Surrogate-model predictions

the orthorhombic Ru₂Si(001)/trigonal SrZn₂As₂(10-11) interface was studied in surrogate r²SCAN+rVV10 (remark: this method failed a lab check: work of separation), where its W_sep equals 1.72 J m⁻².
Within surrogate r²SCAN+rVV10, the orthorhombic ZrSi(010)/cubic TmAu(100) interface is found to have a W_sep of 2.83 J m⁻².
the tetragonal V₈N(100)/cubic CaSe(100) interface was studied in surrogate r²SCAN+rVV10 (remark: this method failed a lab check: work of separation), where its W_sep equals 1.53 J m⁻².
Within surrogate r²SCAN+rVV10, the face-centered cubic Pt(111)/rhombohedral BaNiF₆(11-20) interface (remark: this method failed a lab check: work of separation) is found to have a W_sep of 1.02 J m⁻².
a La(111)/NbB(111) stack was studied in surrogate r²SCAN+rVV10 (remark: this method has passed no lab check, and failed one on pairs that react), where its W_sep equals 2.97 J m⁻².
Within surrogate r²SCAN+rVV10, a CuPd(110)/RhSi(001) stack (remark: this method has passed no lab check, and failed one on pairs that react) is found to have a W_sep of 3.16 J m⁻².
the FeSi-type PdGa(100)/B1 KF(100) interface was studied in surrogate r²SCAN+rVV10 (remark: this method failed a lab check: work of separation), where its W_sep equals 0.39 J m⁻².
Cc Cu2SiS3(010) on R-3m RbLuSe2(10-14) was studied in surrogate r²SCAN+rVV10, where its W_sep equals 0.54 J m⁻².
Within surrogate r²SCAN+rVV10, the ε-Ni₃N(0001)/cubic AlP(111)B interface (remark: this method failed a lab check: work of separation) is found to have a W_sep of 3.32 J m⁻².
Within surrogate r²SCAN+rVV10, Im-3m Cr(100) on I4/mcm Pt3Ge(211) is found to have a W_sep of 4.17 J m⁻².
Within surrogate r²SCAN+rVV10, the orthorhombic Hf₃AlN(021)/monoclinic Ta₂O₅(110) interface (remark: this method failed a lab check: work of separation) is found to have a W_sep of 2.24 J m⁻².
Within surrogate r²SCAN+rVV10, a TiAl(101)/B-terminated HfB₂(0001) stack (remark: this method has passed no lab check, and failed one on pairs that react) is found to have a W_sep of 5.35 J m⁻².